# Predictions of a model fitted to DFT for possibly hypothetical materials

Within ML-r²SCAN+rVV10 with HSE06 band edges, Fm-3m Au(100) on Amm2 SrGeO3(100) (remark: this method failed a lab check) is found to have a barrier height ΦBn of 0.85 eV.